# Properties predicted by machine learning for possibly hypothetical materials (not simulated directly)

According to ML-r²SCAN+rVV10, cadmium bromide (CdBr₂) (space group P2₁/c) has a G-modulus of 8.9 GPa.
At the ML-r²SCAN level, ThTa₃Nb₂O₁₁ (space group Cm) shows a G-modulus of 95 GPa.
At the ML-r²SCAN level, strontium pyroantimonate (Sr₂Sb₂O₇) (space group Cmcm) shows a G-modulus of 79 GPa.
According to ML-r²SCAN, Fe₂CoIr (space group Fm-3m) has a G-modulus of 95 GPa.
According to ML-r²SCAN, La₄As₂Se₃ (space group Immm) has a G-modulus of 29.7 GPa.
According to ML-r²SCAN+rVV10, Y₄O₄Se₃ (space group Amm2) has a G-modulus of 41.2 GPa.
At the ML-r²SCAN level, NiPt₄Zn₃ (space group I4/mmm) shows a G-modulus of 74 GPa.
At the ML-r²SCAN level, K₂SF₈ (space group P2₁/c) shows a G-modulus of 6.5 GPa.
At the ML-r²SCAN+rVV10 level, Y₂S₂Se (space group I4/mmm) shows a G-modulus of 33.5 GPa.
At the ML-r²SCAN level, Ba₂ZnMoO₆ (space group P2₁/c) shows a G-modulus of 56 GPa.
At the ML-r²SCAN level, Zr₂MnNi₉ (space group P4/mmm) shows a G-modulus of 88 GPa.
At the ML-r²SCAN level, Al₄Tl₂Zn₂SnTe₅P₄ (space group C2/m) shows a G-modulus of 17.7 GPa.
According to ML-r²SCAN+U, LiTl₂WF₆ (space group Fm-3m) has a G-modulus of 17.8 GPa.
According to ML-r²SCAN+rVV10, Si₂SeS₃ (space group Cm) has a G-modulus of 7.5 GPa.
At the ML-r²SCAN level, MgTi₂RuIr₂Ga₂ (space group P-4m2) shows a G-modulus of 89 GPa.
At the ML-r²SCAN+U level, CsPtRh₃O₈ (space group P6₃/mmc) shows a G-modulus of 25.3 GPa.